Machine-learning estimates for possibly hypothetical materials

ML-r²SCAN+rVV10 run on 97.4HfO2–1.5Ta2O5–1La2O3 glass (mol%) (remark: a learned potential made the glass) finished: density = 9.43 g cm⁻³
ML-PBEsol run on hexagonal Y4InN3 (space group P63/mmc, #194) finished: intrinsic resistivity at 300 K = 25.4 micro-ohm cm
ML-r²SCAN+rVV10 with HSE06 band edges run on trigonal Mg2SnCl6 (space group P-31m, #162), Se at the Sn position (remark: further charges may be stable) finished: charge-state transition level (+/0) referenced to the VBM = 0.81 eV
ML-r²SCAN+rVV10 run on film of W(110) on ZrO2(100) (polar orthorhombic hafnia type) (remark: this method failed a lab check) finished: work of separation = 2.25 J/m^2
ML-r2SCAN run on LiRu(SO4)2 (space group C2/m) finished: hole effective mass m_h* = 7.7 m_e
ML-r²SCAN+rVV10 run on film of Pd(111) on Ga-terminated 211 MAX-type Ti2GaC(0001) (remark: this method failed a lab check) finished: work of separation = 4.15 J/m^2
ML-r²SCAN+rVV10 run on 80BaO–20SiO2 glass (mol%) (remark: a learned potential made the glass) finished: E_form = -3.05 eV/atom
ML-r2SCAN run on orthorhombic DyZrCu12MoWS16 (space group I212121, #24) finished: shear modulus G = 23.2 GPa